Approximate values from a learned model

formula & space group & system & method & remark & result \\
\hline
Hf3TaNiAgS9 & R3 & - & ML-r2SCAN and r2SCAN+rVV10 & - & electronic permittivity 11.6 \\
O$_{6}$SbScTi & No. 33 & - & ML-GW (G0W0 from r2SCAN) & - & estimated band gap 4.88 eV \\
Mn$_{4}$Pd$_{2}$S$_{3}$Y$_{12}$ & No. 42 & - & ML-r2SCAN & - & plasma frequency 1.38 eV \\
Cl$_{6}$HNa$_{2}$ & No. 156 & - & ML-r2SCAN+U & - & hole mass 6.2 m_e \\
R-3c AlF3(10-11) on I-42d CuPN2(101) & - & - & ML-r2SCAN+rVV10 with HSE06 band edges & - & valence offset (film less substrate) -5.36 eV \\
BrHgMnS & No. 51 & - & ML-HSE06 & - & electronic permittivity 5.08 \\
Al$_{24}$B$_{7}$N$_{32}$Ti & No. 1 & - & ML-r2SCAN & - & bulk modulus 216 GPa \\
Pnma SrCO3(101) on C2/m HgCdO2(100) & - & - & ML-r2SCAN+rVV10 & this method failed a lab check & work of separation 0.65 J/m² \\
I$_{5}$NaSn$_{2}$ & No. 63 & - & ML-r2SCAN & - & electronic permittivity 6.29 \\
Ga$_{4}$GdNi$_{21}$Ru$_{7}$ & No. 1 & - & ML-r2SCAN & - & plasma frequency 2.25 eV \\
CoFe$_{3}$ & No. 194 & - & ML-r2SCAN & without LO-TO splitting & highest zone-center phonon frequency 293 cm-1 \\
GePtSb & No. 198 & (110) slab & ML-PBEsol & - & surface energy 0.93 J/m2 \\
CaFe$_{2}$O$_{4}$ & No. 4 & (10$\bar{1}$) slab & an ML model of the study of adsorption in HSE06 (starting from r2SCAN's structures) & - & adsorption energy of O by HSE06 2.54 eV \\
a-Ti$_{21.8}$B$_{15.2}$O$_{56.1}$N$_{6.9}$ & - & - & ML-r2SCAN+rVV10 & a learned potential made the glass & Young's modulus 102 GPa \\
CrGe$_{4}$O$_{12}$Te$_{2}$ & No. 191 & - & ML-HSE06 & - & estimated band gap 2.91 eV \\
Au$_{6}$Y & No. 125 & (201) slab & an ML model of the study of adsorption in HSE06+D4 (starting from r2SCAN's structures) & - & adsorption energy of NH3 by HSE06+D4 -1.26 eV \\
InP/Al0.5Ga0.5Sb on In0.75Al0.25As(001) & - & - & ML-HSE06 + spin-orbit coupling & this method failed a lab check & electron barrier from the first layer into the second 0.75 eV \\
GeIr & No. 194 & - & ML-r2SCAN & - & phonon-limited resistivity at 300 K 16.2 μΩ cm \\
La$_{36}$NbO$_{72}$Sc$_{5}$ & No. 2 & - & ML-PBEsol & - & estimated band gap 0.12 eV \\
Co$_{5}$Ge$_{3}$LaMn$_{5}$Si$_{3}$ & No. 71 & - & ML-r2SCAN & - & formation energy -0.38 eV/atom \\
S$_{4}$TaTl$_{3}$ & No. 217 & - & ML-DD-r2SCANH with spin-orbit coupling & - & estimated band gap 3.37 eV \\
GeSe monolayer contacted by Rh(111) & - & - & ML-r2SCAN+rVV10 & - & unrelaxed work of separation 2.42 J/m² \\
AuBaLaS$_{2}$Se & No. 63 & substitutional erbium on the lanthanum site, in the growth that favours it most & ML-r2SCAN+rVV10 with HSE06 band edges & further charges may be stable & formation energy with Fermi level in mid gap 0.31 eV \\
film of Pm$\bar{3}$m PdCu$_{3}$(100) on F$\bar{4}$3m ZnS(110), lattice match 2 & - & - & ML-r2SCAN+rVV10 with HSE06 band edges & this method failed a lab check & electron barrier 1.46 eV \\
Ag$_{3}$As$_{3}$P$_{19}$Pt$_{4}$ & No. 2 & - & ML-r2SCAN+rVV10 & - & bulk modulus 91 GPa \\
TiV & No. 65 & (131) slab & ML-r2SCAN & - & work function 4.23 eV \\
NbNi$_{2}$ & No. 227 & Ni–Nb exchange defect, charge: 0 & ML-r2SCAN & - & energy to exchange two nearby atoms 1.16 eV \\
Rb2ZnNiO3 & Ibam & - & ML-HSE06, on the structure from r2SCAN & - & electronic permittivity in HSE06 3.26 \\
Mg(0001) on top of rutile-structured TiO$_{2}$(110) & - & - & ML-r2SCAN+rVV10 & this method failed a lab check & work of separation 2.04 J/m² \\
Ru(0001) on top of Mo$_{2}$C(110) & - & - & ML-r2SCAN+rVV10 & this method failed a lab check & work of separation 4.70 J/m² \\
GaAs & F-43m & Mg on Ga's site, in the growth that favours it most & ML-r2SCAN with HSE06 band edges & further charges may be stable & formation energy with Fermi level in mid gap 0.33 eV \\
InSe$_{3}$Si & No. 162 & (0001) slab, from the bulk band edges & ML-r2SCAN+rVV10 & - & ionization energy 6.05 eV \\